Surrogate-model predictions

1. cubic YZn (111)/NaCl-type InTe (100) interface: ML-r2SCAN+rVV10 work of separation 2.17 J m-2
2. Fm-3m K2Se(111) on P42/mnm MgF2(101): ML-r2SCAN+rVV10 work of separation 0.34 J m-2
3. CaF2-type NiSi2 (110)/cubic Ir (100) interface: ML-r2SCAN+rVV10 work of separation 4.74 J m-2
4. orthorhombic Ni2Si (100)/hexagonal CdS (11-20) interface: ML-r2SCAN+rVV10 (remark: this method failed a lab check: work of separation) work of separation 1.67 J m-2
5. tetragonal TiGa3 (001)/hexagonal NbSi2 (10-11) interface: ML-r2SCAN+rVV10 work of separation 3.12 J m-2
6. rhombohedral Pd20Te7 (01-12)/trigonal IrGe4 (10-10) interface: ML-r2SCAN+rVV10 work of separation 2.47 J m-2
7. C2/m Ni3Sn4(001) on P63/mmc Ti(10-11): ML-r2SCAN+rVV10 work of separation 3.71 J m-2
8. P-3m1 Ti2O(10-10) on Immm Na2PtO2(011): ML-r2SCAN+rVV10 (remark: this method failed a lab check: work of separation) work of separation 1.43 J m-2
9. Pm-3m YPt3(111) on R-3m Ba3As2O8(0001): ML-r2SCAN+rVV10 (remark: this method failed a lab check: work of separation) work of separation 1.06 J m-2
10. cubic InP (100)/cubic Cu3TaSe4 (100) interface: ML-r2SCAN+rVV10 work of separation 0.93 J m-2
11. hexagonal Pt2B (0001)/t-HfO2 (001) interface: ML-r2SCAN+rVV10 (remark: this method failed a lab check: work of separation) work of separation 1.38 J m-2
12. CsCl-type TiRe (110)/hexagonal Pm (0001) interface: ML-r2SCAN+rVV10 work of separation 3.22 J m-2
13. orthorhombic perovskite BaTiO3 (010)/tetragonal Pr2O2Te (103) interface: ML-r2SCAN+rVV10 work of separation 1.27 J m-2
14. body-centered cubic W (100)/rhombohedral BiI3 (0001) interface: ML-r2SCAN+rVV10 (remark: this method failed a lab check: work of separation) work of separation 1.43 J m-2
15. orthorhombic YGe3 (021)/rhombohedral CaPdF6 (11-20) interface: ML-r2SCAN+rVV10 (remark: this method failed a lab check: work of separation) work of separation 2.81 J m-2
16. body-centered cubic Li (100)/cubic KMgF3 (100) interface: ML-r2SCAN+rVV10 (remark: this method failed a lab check: work of separation) work of separation 0.56 J m-2
17. orthorhombic Ru5Si3 (110)/trigonal BaMg2As2 (0001) interface: ML-r2SCAN+rVV10 (remark: this method failed a lab check: work of separation) work of separation 2.27 J m-2
18. Im-3m W(110) on Pmc21 AlInN2(110) [wurtzite (10-10)]: ML-r2SCAN+rVV10 (remark: this method failed a lab check: work of separation) work of separation 2.7 J m-2
19. CaF2-type NiSi2 (111)/tetragonal SrGa4 (101) interface: ML-r2SCAN+rVV10 work of separation 1.6 J m-2
20. P-3m1 Ta2C(01-11) on P42/mnm ZnF2(100): ML-r2SCAN+rVV10 (remark: this method failed a lab check: work of separation) work of separation 1.51 J m-2
21. tetragonal FePt (001)/monoclinic PbTi3O7 (100) interface: ML-r2SCAN+rVV10 (remark: this method failed a lab check: work of separation) work of separation 1.09 J m-2
22. P63/mcm Sc5Si3(10-10) on P4132 Ta3Al2C(110): ML-r2SCAN+rVV10 work of separation 3.1 J m-2
23. Fm-3m Pt(111) on I4/mmm Sr2TiO4(110): ML-r2SCAN+rVV10 (remark: this method failed a lab check: work of separation) work of separation 1.3 J m-2
24. Cmcm ScSi(111) on C2/m Ta2Te3(20-1): ML-r2SCAN+rVV10 work of separation 0.78 J m-2